Rough figures, taken from calculations and perturbed at random

compound; symmetry; case; functional; remark; result
monoclinic zirconium dioxide; No. 14; Ge(Zr)-Fᵢ pair; approximate HSE; "Ge_Zr–F_i can rearrange into a lower defect; F_i can rearrange into a lower defect"; binding energy (positive if they attract) (Fermi level at mid-gap) 0.08 eV
monoclinic hafnia; No. 14; F(O)-Ti(Hf) pair; approximate HSE; -; transition level above valence band (0/-1) 5.39 eV
corundum (aluminum oxide); -; La(Al)-Hᵢ pair; approximate HSE; the host may rearrange around La_Al–H_i(+3); transition level above valence band (+3/+2) 0.07 eV
alpha-quartz silica; No. 154; B(Si)-V(O) pair; approximate HSE; -; binding energy (positive if they attract) (B_Si(-1) + v_O(0) → B_Si–v_O(-1)) -0.18 eV
3C-gallium phosphide; -; S(P)-V(P) pair; approximate HSE; "the host may rearrange around S_P–v_P(0); S_P–v_P can rearrange into a lower defect; v_P can rearrange into a lower defect"; binding energy (positive if they attract) (between neutral defects) 2.13 eV
InGaZnO4; P2/m; Zn on Ga's site next to a vacancy of In, an ordered alloy; approximate HSE; "Zn_Ga–v_In(+1) can rearrange into a lower defect; the host may rearrange around Zn_Ga–v_In(+1); a lower state of Zn_Ga–v_In(+1) may be missing; Zn_Ga–v_In can rearrange into a lower defect; the host may rearrange around v_In(0)"; binding energy (positive if they attract) (Zn_Ga(+1) + v_In(0) → Zn_Ga–v_In(+1)) 1.03 eV
fcc gold; -; migration of the Sn(Au)–V(Au) pair; approximate r²SCAN; -; migration barrier (in all three dimensions) 0.88 eV
disilicon dinitride oxide (Si₂N₂O); No. 36; O(N)-V(N) pair; approximate HSE; "O_N–v_N(-4) may not be converged; at or just beyond a band edge in HSE06"; transition level above valence band (-2/-4) 6.72 eV
wurtzite zinc oxide; No. 186; Al(Zn)-V(Zn) pair; approximate HSE; -; transition level above valence band (0/-1) 0.75 eV
4H-silicon carbide; -; pair made of a carbon antisite on the silicon site and vanadium on the silicon site; approximate HSE; -; binding energy (positive if they attract) (between neutral defects) 0.25 eV
cubic yttria; -; Ge(Y)-N(O) pair; approximate HSE; some electrons of Ge_Y–N_O(-3) may be the host's own; transition level above valence band (-2/-3) 5.34 eV
wurtzite aluminum nitride; -; B(Al)-Zr(Al) pair; approximate HSE; -; transition level below conduction band (+1/0) 1 eV